Estimates, from a fitted model

For each compound: ML-estimated refractive index; ML-estimated θ_D [K]; ML-estimated microhardness [GPa]
LiAlH2CO5 | 1.54 549 3.19
TlClO3.95S0.05 (Pnma) | 1.68 165 0.89
Sr2Ni0.85Mg0.15WO6 | 2.09 426 8.3
Rb3AsO4 | 1.58 229 1.42
CsTiBO4 | 1.87 368 7.0
Gd2AlBiO7 | 2.15 433 10.8
Sr3La1.8Ga0.2O7 | 1.96 380 5.2
Na3FeCl5 | 1.59 251 0.89
Na3Ga3SiO8 | 1.63 436 5.3
Rb2PtBr6 | 2.06 124 0.85
CsZnCl3 (Pnma) | 1.61 151 0.72
B2InN3 | 2.27 708 15.6
BaAlSi4N7 (P63mc) | 2.12 743 19.9
La5O4(SeO3)2Br3 | 1.97 282 3.08
NdS5 | 2.45 239 1.90
SrBr0.9Cl0.1F | 1.71 256 0.97
CdSe0.9S0.1 | 2.52 185 0.92
BaTiH5AsO7 | 1.79 354 2.58
Ba2Cu(AsO4)2 | 1.72 298 4.61
AgCl0.48I0.52 | 2.10 106 0.253
Ba2SmSbS6 | 2.61 247 2.33
NaScTe2O6 | 1.94 306 3.99
Ca3F10Ti | 1.49 426 2.68
Rb2Mn2Cr3O12 | 2.09 288 4.50
Cd(NH3)2P2 | 1.88 253 1.74
Ca1.9Ni1.1V2O8 | 1.98 484 6.4
YScS3 | 2.70 349 3.34
Co2(SO4)3 | 1.77 464 6.0
YbH2BrO2 (P21/m) | 1.89 300 3.86
CsBaF3 | 1.46 220 0.90
NiCN (R3m) | 3.11 508 9.2
Cu(KSe)2 (P-3m1) | 2.26 200 0.95